Surrogate-model predictions for known or invented materials.

Rh4TlOs3 (Pm, No. 6) was studied in ML-r²SCAN, where its plasma frequency ωp equals 4.05 eV.
Hf2TiGeC2 (P63/mmc, No. 194) was studied in ML-r²SCAN, where its shear modulus equals 127 GPa.
a film of tetragonal Sn (100) on monoclinic La2Si2O7 (011) was studied in ML-r2SCAN+rVV10 (remark: this method failed a lab check), where its ideal work of separation (W_sep) equals 0.59 J/m².
Within ML-r²SCAN, NaSr3TaTe6 (P-42m, No. 111) (remark: without LO-TO splitting) is found to have an ω_max(Γ) of 189 cm^-1.
Within ML-r2SCAN+rVV10 with HSE06 band edges, P6/mmm ZrB2(11-20) on P63mc GaN(0001)A, fit 2 (remark: this method failed a lab check) is found to have a Schottky barrier to the conduction band of 1.10 eV.
amorphous Pb77Te23 oxide was studied in ML-r2SCAN+rVV10 (remark: a learned potential made the glass), where its volumetric mass density equals 7.60 g/cm3.
Within ML-HSE, Mg30FeGeO32 (P4/mmm, No. 123) is found to have a predicted energy band gap of 2.83 eV.
Within ML-r²SCAN, KAu31S16 (R-3m, No. 166) is found to have an ion-clamped dielectric constant of 6.94.